Read every value below as a machine-learned estimate of what the stated method would give, not as a calculation or measurement. Some random noise has been added.

With exchange and correlation described by estimated HSE06, the defect-pair binding energy (all species neutral, positive for attraction) for a vacancy on the Si sublattice in SiGe (F-43m) after capturing the vanadium interstitial is 3.0 eV.
Our estimated HSE06 estimate of the defect-defect binding energy for Pd on the C sublattice with one Sr atom in place of a host C atom as its nearest neighbour in C (Fd-3m) (remark: all defects neutral) is about 1.86 eV.
The estimated HSE06 prediction for the binding energy (separated minus paired, all defects neutral) of Al at an interstitial site in the first coordination shell of Zn at an interstitial site in cubic BN is 0.9 eV.
Modelling Au(111)/Mo-ended Mo2B(001) (CuAl2 structure) with S at a coverage of 3/4 ML between film and substrate (remark: this method has passed no lab check, and failed one on pairs that react) with estimated r2SCAN+rVV10, one finds that the interfacial work of separation (both surfaces relaxed, impurity retained by the one that binds it more strongly) is 0.49 J/m2.
We report the estimated r2SCAN work of separation (relaxed separated slabs minus the joined interface, per unit area, with the impurity on its preferred side) for the W(110)/B-ended aluminium diboride-type ScB2(11-21) interface after the addition of Mg at a dose of 7.2e14 cm^-2 (remark: not checked against measurements) as 1.3 J/m².
For Al3Sc(111) on MgF2(110) (rutile structure) with 1.2e15 atoms/cm² of O between them (remark: not checked against measurements), we find the estimated r2SCAN relaxed work of separation to be about 0.5 J/m2.
Within the estimated HSE06 approximation, the defect-pair binding energy (all species neutral, positive for attraction) for a pair of adjacent defects in Si (Fd-3m) comprising one Li atom in an interstitial position and Zr on a host lattice site takes the value 0.9 eV.
Our estimated r2SCAN estimate of the relaxed separation work for Au(111) bonded to Sr-ended orthorhombic perovskite-type SrHfO3(101) with 0.29 ML of B in between (remark: not checked against measurements) is 1.5 J/m².
